# Neural-network predictions for possibly hypothetical materials (not simulated directly)

1. K2Hf3O6(O2) (Cmcm): ML-hybrid DFT (HSE06) static dielectric constant 9.5
2. TlInF3 (Pnma): ML-PBEsol+U static dielectric constant 21.5
3. C8H5Mn2NO8 (P-1): ML-r2SCAN and r2SCAN+rVV10 static dielectric constant 5.78
4. Al31TlCoTcN34 (P-43m): ML-DFT (r2SCAN) static dielectric constant 10.5
5. Ag2ErCuBr6 (C2): ML-r2SCAN+rVV10 static dielectric constant 7.4
6. CsZn4SbTe3O16 (P-1): ML-DFT (r2SCAN) static dielectric constant 10.1
7. Tm2TiO5 (P3_1): ML-r2SCANh static dielectric constant 15.8
8. BaB2O4 (BBO) (R3c): ML-r2SCANh static dielectric constant 7.2